1. monoclinic Ni(BaO3)2 (space group P21/c, no. 14): ML-r2SCAN+U total (electronic + ionic) dielectric constant 13.8
2. tetragonal Cr7Ge (space group P4/nmm, no. 129): ML-r2SCAN E_f 0.03 eV atom⁻¹
3. In0.25Ga0.75P/Al0.875Ga0.125As0.9375P0.0625 on GaAs(110): ML-HSE06 with spin–orbit coupling (remark: this method failed a lab check) conduction band discontinuity ΔE_c (positive if higher in the second layer) -0.05 eV
4. rhombohedral Ac2GeI2 (space group R-3m, no. 166), at 300 K: ML-r2SCAN+rVV10 isotopically pure lattice thermal conductivity 2.93 W m-1 K-1
5. LiIn14RuO24 (space group R-3m): ML-HSE06 estimated energy band gap 2.49 eV
6. In0.125Al0.875As0.0625Sb0.9375/In0.1875Al0.8125Sb heterojunction, coherently strained to (001)-oriented In0.75Ga0.25Sb: ML-HSE06 with spin–orbit coupling (remark: this method failed a lab check) conduction band discontinuity ΔE_c (positive if higher in the second layer) 0.08 eV
7. a-Al0.41Bi0.35Hf0.24O1.62: ML-r2SCAN (remark: a learned potential made the glass) low-frequency dielectric constant 17.6
8. Cd3Ti/amorphous HfO2 interface: ML-r2SCAN (remark: a learned potential made the glass) work per unit area to separate the interface without relaxation 1.59 J m-2